Predictions of a model fitted to DFT for known or invented materials.

We ran ML-r²SCAN on orthorhombic AuMo<sub>5</sub>Ta<sub>6</sub> in Immm and found that its resistivity ρ at 300 K is 18.4 micro-ohm cm.

When GaGe3 in Fm-3m is calculated with ML-GGA-PBEsol, the resistivity ρ at 300 K is 12.5 micro-ohm cm.

When Zr3MnPd2 in Pmma is calculated with ML-r²SCAN, the resistivity ρ at 300 K is 61 micro-ohm cm.

When MgAg14Sb in Amm2 is calculated with ML-r²SCAN, the resistivity ρ at 300 K is 10.7 micro-ohm cm.

When SmYMg2PaZn in P63mc is calculated with ML-r²SCAN, the resistivity ρ at 300 K is 110 micro-ohm cm.

When orthorhombic CuSSc<sub>3</sub> in Pnma is calculated with ML-r²SCAN, the resistivity ρ at 300 K is 105 micro-ohm cm.

We ran ML-r²SCAN on tetragonal Ni<sub>9</sub>Sb<sub>4</sub>Sr in I4/mcm and found that its resistivity ρ at 300 K is 48 micro-ohm cm.

We ran ML-r²SCAN on rhombohedral Be<sub>2</sub>C<sub>7</sub>Zr<sub>6</sub> in R-3m and found that its resistivity ρ at 300 K is 17.2 micro-ohm cm.

When trigonal NTi<sub>2</sub> in P-31m is calculated with ML-r²SCAN, the resistivity ρ at 300 K is 37.6 micro-ohm cm.

We ran ML-r²SCAN on monoclinic Ga<sub>2</sub>S<sub>3</sub>Y<sub>6</sub> in C2/m and found that its resistivity ρ at 300 K is 81 micro-ohm cm.

We ran ML-r²SCAN on hexagonal B<sub>4</sub>CrHf in P6/mmm and found that its resistivity ρ at 300 K is 15.8 micro-ohm cm.

We ran ML-r²SCAN on tetragonal Al<sub>3</sub>FeGaHf<sub>2</sub>Mg<sub>2</sub> in P4mm and found that its resistivity ρ at 300 K is 35.2 micro-ohm cm.

We ran ML-GGA-PBEsol on hexagonal Al<sub>6</sub>FeSi<sub>2</sub> in P-62m and found that its resistivity ρ at 300 K is 26.8 micro-ohm cm.

We ran ML-r²SCAN on tetragonal LaN<sub>2</sub>Ni<sub>2</sub> in I4/mmm and found that its resistivity ρ at 300 K is 45.6 micro-ohm cm.

We ran ML-r²SCAN on PaZn2NiRh12 in P4/mmm and found that its resistivity ρ at 300 K is 29.9 micro-ohm cm.

When tetragonal AgGe<sub>3</sub>Mg<sub>3</sub>SiSr<sub>3</sub> in P4/mmm is calculated with ML-r²SCAN, the resistivity ρ at 300 K is 40.0 micro-ohm cm.